{"compound": "Pt2Si/ZnTe (110)", "method": "ML-r2SCAN", "interface energy [J/m²]": 1.03}
{"compound": "C34H18O2", "space_group": "C2", "method": "ML-r2SCAN", "mean electron effective mass [m_e]": 5.1}
{"compound": "Be2Y2SiO7", "space_group": "C2/c", "method": "ML-r2SCAN", "electronic permittivity": 3.39}
{"compound": "HfTl2Se3", "space_group": "P2_1/m", "system": "Sb-for-Se substitution (Sb_{Se})", "method": "ML-r2SCAN+rVV10 with HSE06 band edges", "remark": "further charges may be stable", "transition level above valence band (+1/0) [eV]": 0.01}
{"compound": "P-3m1 Ta2C(10-10) on I41/amd HfSiO4(101)", "method": "ML-r2SCAN+rVV10 with HSE06 band edges", "remark": "this method failed a lab check", "electron barrier [eV]": 2.61}
{"compound": "Bi2GaNi3Zr2Y", "space_group": "Imm2", "method": "ML-r2SCAN+rVV10", "estimated band gap [eV]": 0.51}
{"compound": "YMnFeO4", "space_group": "P4122", "system": "at 300 K", "method": "ML-r2SCAN", "isotopically pure lattice thermal conductivity [W/(m K)]": 5.3}
{"compound": "Mo2NaO2Cl7", "space_group": "I-42d", "method": "ML-HSE06", "electronic permittivity": 2.98}
{"compound": "CdPdP2O8", "space_group": "C2/c", "system": "at 300 K", "method": "ML-r2SCAN", "isotopically pure lattice thermal conductivity [W/(m K)]": 4.2}
{"compound": "Au13Lu4C4", "space_group": "Cmmm", "method": "ML-r2SCAN", "estimated band gap [eV]": 0.00}
{"compound": "RuAuB2", "space_group": "I-4m2", "method": "ML-r2SCAN", "remark": "without LO-TO splitting", "highest zone-center phonon frequency [cm-1]": 773}
{"compound": "Zr2Rh on InAlAs2(001)", "method": "ML-r2SCAN with HSE06 band edges", "remark": "this method failed a lab check", "electron barrier [eV]": 0.41}